Please note that all values here are machine-learned estimates of the indicated method's results, not actual calculations or measurements. Some random noise has been added.

With the ML-estimated HSE functional, the complex binding energy (neutral defects, positive means attraction) for Cl on O's site next to interstitial F in cubic Y2O3 (Ia-3) works out to 3.8 eV.
ML-estimated HSE predicts the E_b (energy cost of separating the pair) for neutral defects for the Sr–Pt complex (Sr_Hf–Ptᵢ) in HfSiO₄ (I4₁/amd) to be about 6.6 eV.
Turning to the complex formed by a Sb-for-O substitution and Mn in an interstitial position in beta-gallium oxide, the ML-estimated HSE pairing energy (> 0 is attractive) for neutral pair from neutral constituents amounts to 1.75 eV.
Property: binding energy of the complex (energy released on pairing) for neutral pair from neutral constituents; system: La_{Zn}–H_{i} in ZnGaInO4 (P2/m, no. 10, alloy with ordered site occupancy); ML-estimated HSE value: 0.6 eV.
We report the ML-estimated HSE pairing energy (energy cost of separating the pair) for neutral pair from neutral constituents for C on O's site next to interstitial O in ZrSiO4 (I41/amd) as 3.67 eV.
If you need the binding energy of the complex for neutral defects (positive means attraction) for a vacancy of O next to Fe on Hf's site in monoclinic HfO2 (P21/c), ML-estimated HSE gives 4.1 eV.
Q: What is the ML-estimated HSE binding energy (neutral pair relative to its separate neutral parts, positive if bound) for one Ga atom in place of a host W atom and the F-on-S substitution on neighbouring sites in WS2 monolayer? A: 2.5 eV.
Question: For a B–vacancy defect pair (Bᵢ–V_Sn) in α-tin monoxide (P4/nmm), what is the binding energy (neutral defects, > 0 is attractive) in ML-estimated HSE? Answer: 3.1 eV.
ML-estimated HSE predicts the E_bind for neutral defects (energy released on pairing) for the vacancy-beryllium pair (Vac_O–Be_In) in cubic In2O3 to be 3.3 eV.
Going by ML-estimated HSE, the binding energy (positive if they attract) (between neutral defects) for the Au–Zr complex (Au_Hf–Zr_Si) in HfSiO4 (I41/amd) should be 0.5 eV.
Turning to Sc in an interstitial position paired with Co in an interstitial position in wurtzite gallium(III) nitride (P63mc), the ML-estimated HSE association energy (isolated defects minus complex) for neutral defects amounts to 1.80 eV.
For a F interstitial complexed with substitutional Sb on the P site in zinc-blende indium phosphide (#216), ML-estimated HSE gives the binding energy of the complex for neutral defects (positive = bound) as 0.7 eV.
System: a Co-on-N substitution neighboring a missing N atom (CoN–VN) in sinoite (disilicon dinitride oxide); functional: ML-estimated HSE; association energy for neutral pair from neutral constituents (positive if bound): 1.8 eV.
